Estimates from a network trained on simulations for possibly hypothetical materials (not simulated directly)

With ML-HSE06, we obtain for a Pt-on-La antisite in iron lanthanum platinum oxide FeLa₂PtO₅ (P4/mbm) (remark: further charges may be stable) a (-/0) acceptor level above the valence band of 0.47 eV.
With ML-RPBE, we obtain for the (110) surface of LaFe2Ge2B (Cmm2) an O adsorption energy (RPBE) of -1.17 eV.
With ML-r2SCAN, we obtain for intermetallic Rh₂LiZn₂ (I4/mmm) a formation energy from the elements of -0.36 eV atom⁻¹.
Calculations on intermetallic NiRhCuZn (F4̄3m) with ML-r2SCAN yield a predicted electronic band gap of 0.00 eV.
Calculations on Ga<sub>6</sub>As<sub>12</sub>Sb<sub>15</sub>Se<sub>67</sub> glass with ML-r²SCAN+D3 (remark: a learned potential made the glass) yield a predicted gap without tail states of 1.27 eV.
Calculations on an interstitial H atom in CuBSe₂ (I4̄2d) (defect formation energy minimized over growth conditions) with ML-r²SCAN with HSE06 band edges (remark: further charges may be stable) yield a formation energy for EF in the middle of the band gap of 1.27 eV.
Calculations on the (001) surface of MnGeF4 (C2/c) (from the bulk band edges) with ML-HSE06 yield an E_vac − E_VBM of 6.84 eV.
With ML-r2SCAN, we obtain for KSr4(BO3)3 (P2/c) a predicted electronic band gap of 4.96 eV.
Calculations on Mo(110) [Im3̄m] grown on MgTi₂O₅(001) [Cmcm] with ML-r²SCAN+rVV10 (remark: this method failed a lab check) yield a W_sep of 1.85 J m-2.
Calculations on NaBr(100) [Fm3̄m] on KF(100) [Fm3̄m] with ML-r²SCAN+rVV10 with HSE06 band edges yield an Ev(NaBr) - Ev(KF) of 2.18 eV.
Calculations on the junction between β-Al₀.₅In₀.₂₅Ga₁.₂₅O₃ and β-Al₁.₂₅In₀.₅Ga₀.₂₅O₃ on β-Al₀.₇₅Ga₁.₂₅O₃(2̄01) with an ML model of a dielectric-dependent hybrid with spin–orbit coupling (remark: this method failed a lab check) yield an Ev(β-Al₀.₅In₀.₂₅Ga₁.₂₅O₃) - Ev(β-Al₁.₂₅In₀.₅Ga₀.₂₅O₃) of 0.04 eV.
Calculations on intermetallic ScTi₃Mn₈ (Cm) with ML-r²SCAN+rVV10 yield a K0 of 77 GPa.
With ML-r²SCAN+U+rVV10, we obtain for the thallium chromium bromide Tl₄CrBr₆ (P4/mnc) a predicted electronic band gap of 1.26 eV.
With ML-r2SCAN, we obtain for Cs4K2Hf3O9 (P63/mcm) (at 300 K) a phonon thermal conductivity of the isotopically pure crystal of 1.87 W/(m K).
Calculations on a Ta-for-Zr substitution in strontium zirconium oxide Sr₂Zr₃O₈ (C2/m) with ML-DD-RSH-CAM (remark: further charges may be stable) yield a (0/+) donor level above the valence band of 5.99 eV.
Calculations on the (021) facet of intermetallic Mo₃Rh (Cmcm) with ML-r2SCAN yield an E_vac − EF of 4.23 eV.
Calculations on the (130) surface of Ti2AlC3 (Immm) with ML-r2SCAN yield a CO adsorption energy (r2SCAN) of -1.78 eV.
With ML-RPBE, we obtain for the (100) facet of manganese iron aluminum boride MnFeAlB₂ (Amm2) a H adsorption energy (RPBE) of -0.45 eV.
Calculations on amorphous aluminum bismuth boron oxynitride (Bi/(Al+Bi+B) = 0.19, B/(Al+Bi+B) = 0.15, N/(N+O) = 0.44) with ML-r²SCAN+rVV10 (remark: a learned potential made the glass) yield a dens. of 4.39 g/cc.
Calculations on intermetallic Au₅Mn₄ (I4/mmm) with ML-r2SCAN yield a predicted electronic band gap of 0.00 eV.
With ML-PBEsol with spin–orbit coupling, we obtain for intermetallic Ca₅MgCu₄ (C2/m) a ρ(300 K) of 22.9 micro-ohm cm.
With ML-r2SCAN, we obtain for ZrTi2Mn9 (C2/m) a rigidity modulus of 78 GPa.
Calculations on Bi₂Ta₆YCs₉O₂₄ (P3m1) with ML-r2SCAN yield an electron effective mass of 1.67 m_e.
Calculations on the junction between MgS₀.₂₅Se₀.₇₅ and In₀.₇₅Ga₀.₂₅P on InP(110) with ML-HSE06 with spin–orbit coupling (remark: this method failed a lab check) yield an Ec(In₀.₇₅Ga₀.₂₅P) - Ec(MgS₀.₂₅Se₀.₇₅) of -0.80 eV.